compound; symmetry; case; theory; volumetric heat capacity at constant volume [MJ/(m³ K)]
YScGa8As10; P1; at T = 300 K; ML-r2SCAN meta-GGA; 1.65
Sr2Sn3O8; P6_3mc; at T = 300 K; ML-r2SCAN meta-GGA; 2.13
Na3CrCl6; P-31c; at 300 K; ML-r²SCAN+U; 1.59
PbMn2(NO4)2; R-3; at 300 K; ML-r²SCAN+U; 2.40
LaAsP; C2; at T = 300 K; ML-r2SCAN meta-GGA; 1.54
BaH2; Pnma; at 300 K; ML-r2SCAN meta-GGA; 1.37
Na4TaNb3O12; R3; at 300 K; ML-r2SCAN meta-GGA; 2.71
BiH39C31; P-1; at T = 300 K; ML-r2SCAN meta-GGA; 1.68
Sr2YNbO6 (strontium yttrium niobate); Pbam; at T = 300 K; ML-r2SCAN meta-GGA; 2.35
Y2Se2Te; Immm; at T = 300 K; ML-r²SCAN+rVV10; 1.28
KNiBiO6; P312; at T = 300 K; ML-r2SCAN meta-GGA; 2.09
NaAl(PO4)(OH); P-1; at T = 300 K; ML-r2SCAN meta-GGA; 2.69
Ba6ScAl(BO3)6; R-3; at T = 300 K; ML-r2SCAN meta-GGA; 2.14
Sb2S3; P21/c; at 300 K; ML-r²SCAN+rVV10; 1.46
TaSN; I4_1md; at T = 300 K; ML-r2SCAN meta-GGA; 1.90
Sr2MgMoO6 (strontium magnesium molybdenum oxide); I4/m; at T = 300 K; ML-r2SCAN meta-GGA; 2.66
Mg3NdRhO6; R3m; at 300 K; ML-r2SCAN meta-GGA; 2.74
Ge2Mg3O9; P2_1; at T = 300 K; ML-r²SCAN+U; 2.58
CuCrO4 (cupric chromate); P-1; at T = 300 K; ML-r2SCAN meta-GGA; 2.49
Ba2GeSe3F2; Pnma; at T = 300 K; ML-r²SCAN+rVV10; 1.58
Mg3Hg2TeAs3P5; P-3m1; at T = 300 K; ML-r2SCAN meta-GGA; 1.61
Sc5Te3RhS6; Pnma; at T = 300 K; ML-r²SCAN+rVV10; 1.71
K6MgZr3Zn2Se12; P-1; at T = 300 K; ML-r²SCAN+rVV10; 1.48
LiPdTlF6; P-31c; at 300 K; ML-r2SCAN meta-GGA; 2.56